Surrogate-model predictions

| Compound | Method | Remark | Result |
|---|---|---|---|
| cubic ScF3(110) with an AlB2-type YbSi2(10-11) overlayer | ML-predicted r²SCAN+rVV10 | this method failed a lab check: work of separation | work of separation per unit area 1.01 J m⁻² |
| tetragonal SrHCl(001) with a L12 ScRh3(100) overlayer | ML-predicted r²SCAN+rVV10 | this method failed a lab check: work of separation | work of separation per unit area 0.83 J m⁻² |
| hexagonal Co(10-10) with a fcc Pd(110) overlayer | ML-predicted r²SCAN+rVV10 | - | work of separation per unit area 4.11 J m⁻² |
| Cr(110) on BN(0001) (layered boron nitride structure) | ML-predicted r²SCAN+rVV10 | this method failed its lab check | interface separation energy 1.26 J m⁻² |
| rhombohedral Sb2Te3(0001) with a hexagonal ZnS(0001)A [4H polytype] overlayer | ML-predicted r²SCAN+rVV10 | - | work of separation per unit area 0.29 J m⁻² |
| cubic SrSe(100) with a cubic BaS(100) overlayer | ML-predicted r²SCAN+rVV10 | - | work of separation per unit area 0.95 J m⁻² |
| cubic BaO(100) with a fcc Rh(111) overlayer | ML-predicted r²SCAN+rVV10 | this method failed a lab check: work of separation | work of separation per unit area 1.14 J m⁻² |
| hexagonal TaS2(0001) with a bcc Nb(110) overlayer | ML-predicted r²SCAN+rVV10 | - | work of separation per unit area 2.9 J m⁻² |
| C15 LuIr2(100) with a L12 NbIr3(110) overlayer | ML-predicted r²SCAN+rVV10 | - | work of separation per unit area 4.69 J m⁻² |
| cubic SrHg(100) with an oP10-CrB4(101) overlayer | ML-predicted r²SCAN+rVV10 | - | work of separation per unit area 2.49 J m⁻² |
| Pd(001) deposited on YB-ended YB2(11−21) | ML-predicted r²SCAN+rVV10 | this method has passed no lab check, and failed one on pairs that react | interface separation energy 4.01 J m⁻² |
| tetragonal Zr3Te(110) with an α-W(110) overlayer | ML-predicted r²SCAN+rVV10 | - | work of separation per unit area 4.59 J m⁻² |
| X1-La2SiO5(100) with a cubic HoTl(110) overlayer | ML-predicted r²SCAN+rVV10 | this method failed a lab check: work of separation | work of separation per unit area 1.31 J m⁻² |
| orthorhombic Pd2B(110) with a fcc Co(111) overlayer | ML-predicted r²SCAN+rVV10 | - | work of separation per unit area 2.92 J m⁻² |
| hexagonal Ti(10-11) with a rhombohedral LaCuO3(11-20) overlayer | ML-predicted r²SCAN+rVV10 | - | work of separation per unit area 8.02 J m⁻² |
| Pm-3m NdCd(100) on Pm-3m VRh3(100) | ML-predicted r²SCAN+rVV10 | - | work of separation per unit area 4.45 J m⁻² |
| cubic TmAu(110) with an orthorhombic VB(010) overlayer | ML-predicted r²SCAN+rVV10 | - | work of separation per unit area 3.38 J m⁻² |
| cubic RbCl(100) with a hexagonal ZnO(0001)A overlayer | ML-predicted r²SCAN+rVV10 | - | work of separation per unit area 0.53 J m⁻² |
| P213 PdGa(100) on Fm-3m Rb2SnCl6(100) | ML-predicted r²SCAN+rVV10 | this method failed a lab check: work of separation | work of separation per unit area 0.31 J m⁻² |
| cubic SrTiO3(100) with a tetragonal K2MgH4(001) overlayer | ML-predicted r²SCAN+rVV10 | - | work of separation per unit area 1.72 J m⁻² |
| orthorhombic FeAl3Si2(100) with a rock-salt InTe(100) overlayer | ML-predicted r²SCAN+rVV10 | - | work of separation per unit area 0.81 J m⁻² |
| cubic YPt3(110) with a WC-type ZrTe(10-10) overlayer | ML-predicted r²SCAN+rVV10 | - | work of separation per unit area 1.95 J m⁻² |
| hcp Os(10-10) with a hexagonal MoC(10-10) overlayer | ML-predicted r²SCAN+rVV10 | - | work of separation per unit area 5.69 J m⁻² |
| cubic CsBr(110) with an orthorhombic TiSi(110) overlayer | ML-predicted r²SCAN+rVV10 | this method failed a lab check: work of separation | work of separation per unit area 0.58 J m⁻² |